Source of all values: a machine-learned model estimating the named method's output, not calculations or measurements. Some random noise has been added.

The ML-predicted r2SCAN result for the segregation energy per dopant atom of one niobium atom in an interstitial position placed at the platinum-on-silicon(110) interface (remark: an idealized interface) is about -2.02 eV.
For a system consisting of chromium at an interstitial site at an interface site in the Lu5Si3/silicon(001) stack (remark: an idealized interface), the ML-predicted r2SCAN bulk-to-interface transfer energy (dopant energy at the best interface site minus that in the semiconductor) is about -2.86 eV.
ML-predicted r2SCAN puts the bulk-to-interface transfer energy (dopant energy at the best interface site minus that in the semiconductor) for one zinc atom in an interstitial position at the nickel monosilicide (MnP type)/germanium(111) interface (remark: an idealized interface) at about -2.0 eV.
At the ML-predicted r2SCAN level, the segregation energy per atom (most stable interface position minus a position inside the semiconductor) for gallium occupying one Ge site at an interface site in the molybdenum disilicide (MoSi2 type)/germanium(110) stack (remark: an idealized interface) is -0.4 eV.
Within ML-predicted r2SCAN, the segregation energy for an interstitial palladium atom in the interfacial region of titanium monosilicide/germanium(110) (remark: an idealized interface) comes to -1.7 eV.
The value we adopt for the ML-predicted r2SCAN segregation energy per dopant atom of an interstitial aluminum atom sitting between the BaGe6 film and the silicon(001) surface (remark: an idealized interface) is -3.1 eV.
Result for gallium at a site normally held by Si at the interface between europium and SiGe(001) (remark: an idealized interface), ML-predicted r2SCAN level, segregation energy (minimum dopant energy over interface sites minus its energy within the semiconductor): -1.70 eV.
